Neural-network predictions for possibly hypothetical materials (not calculations):

1L-TiS3 supported on TiS2
functional: ML-r2SCAN+rVV10 with HSE06 band edges
remark: this method failed a lab check
ΦBn: 0.88 eV

1L-SnS supported on TaS2
functional: ML-r2SCAN+rVV10 with HSE06 band edges
remark: this method failed a lab check
ΦBn: 1.91 eV